Estimates for ideal, clean interfaces

hexagonal Ru₇B₃(112̄0) deposited on hexagonal MoTe₂(0001)
functional: ML-r2SCAN+rVV10
remark: this method failed a lab check: work of separation
work of separation W_sep: 1.53 J/m²

cubic YMg(100) deposited on 413 MAX phase AlTi₄N₃(0001)
functional: ML-r2SCAN+rVV10
work of separation W_sep: 2.94 J/m²

tetragonal ZrAl₃(001) deposited on tetragonal PbClF(001)
functional: ML-r2SCAN+rVV10
remark: this method failed a lab check: work of separation
work of separation W_sep: 0.77 J/m²

Pnma SrCaSi(001) on R-3 CaSnO3(0001)
functional: ML-r2SCAN+rVV10
work of separation W_sep: 1.12 J/m²

tetragonal Sn(101) deposited on tetragonal AgAlS₂(101)
functional: ML-r2SCAN+rVV10
remark: this method failed a lab check: work of separation
work of separation W_sep: 0.75 J/m²

cubic ScPd₃(111) deposited on tetragonal NbPd₃(112)
functional: ML-r2SCAN+rVV10
work of separation W_sep: 4.09 J/m²

Al(001)/BaF₂(110) (fluorite structure)
functional: ML-r2SCAN+rVV10
remark: this method failed a lab check: a work of adhesion's change between two substrates
work of separation W_sep: 0.45 J/m²

orthorhombic Ni₃B(010) deposited on cementite-type Cr₃C(001)
functional: ML-r2SCAN+rVV10
work of separation W_sep: 5.49 J/m²

bcc W(100) deposited on rhombohedral BaTiF₆(101̄0)
functional: ML-r2SCAN+rVV10
remark: this method failed a lab check: work of separation
work of separation W_sep: 1.07 J/m²

P-421m BaS3(001) on Pn-3m Ag2O(100)
functional: ML-r2SCAN+rVV10
work of separation W_sep: 1.01 J/m²

orthorhombic LaFeO₃(100) deposited on α-SrTa₂O₆(100)
functional: ML-r2SCAN+rVV10
work of separation W_sep: 2.62 J/m²

hexagonal Ho(101̄0) deposited on rhombohedral Zr₃O(101̄1)
functional: ML-r2SCAN+rVV10
work of separation W_sep: 3.12 J/m²